Estimates for ideal, clean interfaces

Pm-3m RuAl(110) on P63/mmc La(0001) | ML-predicted r2SCAN+rVV10 | work per unit area to separate the interface into two free surfaces: 3.32 J m⁻²